# Estimates from a network trained on simulations for known or invented materials (not first-principles results)

When NbZn2Fe3Au4O12 [C2/m] is calculated with ML-r2SCAN+U, the bulk modulus is 152 GPa. We ran ML-r2SCAN+rVV10 on Zn5Se4S [P3m1] and found that its predicted band gap is 1.87 eV. We ran an ML model of a dielectric-dependent hybrid + spin-orbit coupling on the AgNbO3–LaScO3 heterointerface on Ca0.5Pb0.5Zr0.5Ge0.5O3(001) (remark: this method failed a lab check) and found that its electron barrier from the first layer into the second is 3.20 eV. We ran ML-r2SCAN on FeNi [Pm-3m] and found that its mean linear thermal expansion at 300 K is 11.3 ppm/K. We ran ML-r2SCAN on Sr on top of InGaP2(110) and found that its interface energy is -2.23 J/m². We ran ML-PBEsol on the neutral Ni vacancy in Hf6Ni17Ge4Si3 [I4mm] (nickel-rich environment) and found that its formation energy is 0.47 eV. When Sc2LiHf [R-3m] is calculated with ML-r2SCAN, the plasma frequency is 2.51 eV. We ran ML-HSE06 + spin-orbit coupling on In0.6875Al0.0625Ga0.25As/In0.9375Ga0.0625P0.9375Sb0.0625 on InP(110) (remark: this method failed a lab check) and found that its hole barrier from the first layer into the second is 0.30 eV.